Machine-learning estimates, not calculations

| compound | theory | remark | work of separation [J/m²] |
|---|---|---|---|
| P-3m1 Ta2C(01-11) on P63mc GaN(0001)A | estimated r²SCAN+rVV10 | this method failed a lab check: work of separation | 3.89 |
| film of P63/mmc Ru(0001) on P-62m CaAgAs(10-10) | estimated r²SCAN+rVV10 | this method failed a lab check: work of separation | 2.86 |